crystal & symmetry & theory & remark & result \\
\hline
monolayer BiOBr on PtTe & - & ML-r2SCAN+rVV10 with HSE06 band edges & this method failed a lab check & Φ$_{Bn}$ -0.04 eV \\
amorphous Mg60Si22Sc18 oxide & - & ML-r2SCAN & a learned potential made the glass & E$_{form}$ -3.05 eV per atom \\
PbTiO$_3$–BaTiO$_3$ heterointerface, (001) orientation, at the in-plane lattice constant of Sr$_{0.5}$Pb$_{0.5}$TiO$_3$ & - & an ML model of a dielectric-dependent hybrid+SOC & this method failed a lab check & ΔE$_v$ (PbTiO$_3$ relative to BaTiO$_3$) 0.85 eV \\
Sc$_6$C$_3$F$_2$ & C2/m, no. 12 & ML-r2SCAN & - & intraband plasma frequency 2.58 eV \\
Tl$_2$GeHBrCl$_2$ & I4mm, no. 107 & ML-r2SCAN+rVV10 & - & heat of formation -0.77 eV per atom \\
Mo-terminated Mo$_3$Si(110)/TiAl(101) interface & - & ML-r2SCAN+rVV10 & this method failed a lab check & ideal work of separation (W$_{sep}$) 4.21 J/m^2 \\
Mg-Ag-Al compound Mg$_3$Ag$_4$Al$_7$ & C2/m, no. 12 & ML-r2SCAN & - & compression modulus 79 GPa \\
platinum zinc germanide (Pt$_4$ZnGe$_3$) & Pmn2$_1$, no. 31 & ML-r2SCAN & - & electrical resistivity at 300 K 33.5 uOhm cm \\
iron oxide (Fe$_{23}$O$_{32}$) & Cm, no. 8 & ML-r2SCAN+U & - & electron effective mass m* 6.9 m0 \\
ScGa3 on ZnO(0001) & - & ML-r2SCAN with HSE06 band edges & this method failed a lab check & Φ$_{Bn}$ -0.71 eV \\
ScB$_2$(10−11)/Sn(100) interface & - & ML-r2SCAN+rVV10 & this method failed a lab check & ideal work of separation (W$_{sep}$) 1.84 J/m^2 \\
TlHf$_6$(CN$_2$)$_2$F$_{21}$ & Cm, no. 8 & ML-r2SCANh & - & ε(0) 8.9 \\